formula & symmetry & system & method & remark & transition level above valence band (+1/0) [eV] \\
\hline
Ga2 N3 Sc1 & Cmc21 & N-on-Ga antisite defect & ML-r2SCAN with HSE06 band edges & further charges may be stable & 1.75 \\